Output of a DFT surrogate for known or invented materials

[ML-r2SCAN+rVV10] lithium chloride (100) [Fm-3m]/Bi2TeO5(100) [Aem2] stack: minimum interfacial distance = 2.0 Å
[ML-r2SCAN+rVV10] lanthanum dihydride (111) [Fm-3m]/arsenic(0001) [R-3m] stack: minimum interfacial distance = 2.9 Å